1. monoclinic CrO(SeO4)2 (P2_1/c): ML-r2SCAN+rVV10 me* 15 m0
2. LaV(AsO4)2 (C2/m): ML-r2SCAN+U me* 14 m0
3. orthorhombic RbMo2W3I2BrCl9 (Pca2_1): ML-r2SCAN+rVV10 me* 10 m0
4. KRb3Co2Br2F6 (C2): ML-r2SCAN+U me* 34 m0
5. C10H12GeN2O8S2 (P21/c): ML-r2SCAN+rVV10 me* 7 m0
6. tetragonal Sr7H12Br2 (I-4m2): ML-r²SCAN me* 1.4 m0
7. Ba6AsP2N (P21/c): ML-r2SCAN+rVV10 me* 0.4 m0
8. tetragonal TmBi2O4Br (P4/mmm): ML-r²SCAN me* 0.27 m0
9. triclinic BaCuCr2O8 (P-1): ML-r2SCAN+U me* 14 m0
10. K6MgMnAg6F16 (P21/m): ML-r2SCAN+U me* 0.6 m0
11. NaWSbO6 (Pbcn): ML-r²SCAN me* 1.4 m0
12. K2Pt(H2O2)(CN)4 (C2/c): ML-r²SCAN me* 0.5 m0
13. monoclinic C3H6IN3O2 (C2/c): ML-r2SCAN+rVV10 me* 5 m0
14. rhombohedral SrSc2TiS6 (R-3): ML-r²SCAN me* 2.5 m0
15. monoclinic V3Kr2F13 (C2/m): ML-r2SCAN+rVV10 me* 15 m0
16. monoclinic CdCo7Sn4F24 (C2/m): ML-r2SCAN+U me* 2.6 m0
17. monoclinic Rb2PO3 (C2/m): ML-r²SCAN me* 0.7 m0
18. orthorhombic SrMg2Te3 (Immm): ML-r²SCAN me* 0.4 m0
19. orthorhombic LiLa3MgO6 (Pmmn): ML-r²SCAN me* 1.0 m0
20. hexagonal BaSrMg6Te4S4 (P6_3/mmc): ML-r2SCAN+rVV10 me* 0.4 m0
21. orthorhombic BaDy2CoO5 (Pnma): ML-r2SCAN+U me* 5 m0
22. monoclinic Ba3PO2N2F (C2/c): ML-r²SCAN me* 1.0 m0
23. tetragonal Hg2GaCl5 (P4/nmm): ML-r2SCAN+rVV10 me* 0.5 m0
24. rhombohedral Rb3Zn3Sb2 (R-3m): ML-r2SCAN+rVV10 me* 0.6 m0